Machine-learning estimates for known or invented materials

| Crystal | Space group | Functional | Perceptual lightness L* |
|---|---|---|---|
| Sr2HfPd9 | P-4m2 | ML-r²SCAN | 77 |
| ThCu5Sb2 | Immm | ML-r²SCAN | 78 |
| Sr2IrAgIn | P21/m | ML-r²SCAN | 77 |
| CaAgAuSn2 | I-4m2 | ML-r²SCAN | 73 |
| Ba2MgPt2In3 | Cm | ML-r²SCAN | 75 |
| Y6Ti8Ir3N5 | I-42d | ML-r²SCAN+rVV10 | 72 |
| V4FeCo4Ge | C2221 | ML-r²SCAN | 82 |
| Bi2RhAl3 | P4/mmm | ML-r²SCAN | 83 |